Values estimated by a neural network (not calculations).

With ML-r2SCAN with HSE06 band edges, we obtain for a v_N center in Ca2ZnMoN4 [Pmn2_1] (remark: further charges may be stable) a (0/1−) charge transition level above the VBM of 2.81 eV.